Properties predicted by machine learning (not simulated directly)

Sr3Ge2PbO9(100) surface (space group Pnma) | ML-RPBE | DFT-RPBE adsorption energy E_ads of O: 2.85 eV
amorphous SiO2-Al2O3-Y2O3-Sc2O3 (22.5 mol% Al2O3, 13 mol% Y2O3 and 9.4 mol% Sc2O3, balance SiO2) | ML-r2SCAN meta-GGA (remark: a learned potential made the glass) | formation energy per atom: -3.25 eV atom⁻¹
interface of SrHfxTi1−xO3 (x = 0.5) with PbZrO3 on LaIn0.25Y0.75O3(001) | an ML model of a dielectric-dependent hybrid + spin-orbit coupling (remark: this method failed a lab check) | conduction band step from SrHf0.5Ti0.5O3 to PbZrO3: -0.17 eV
Pa-3 MgSe2(110) on I41/amd HfSiO4(100) | ML-r2SCAN+rVV10 with HSE06 band edges | valence band step from HfSiO4 to MgSe2: 3.49 eV